crystal & space group & method & mean lattice thermal conductivity with one isotope of each element at 300 K by the Boltzmann equation in r2SCAN [W/(m K)] \\
\hline
CCuScSe₅Sn₂ & No. 14 & ML-r2SCAN+rVV10 & 0.69 \\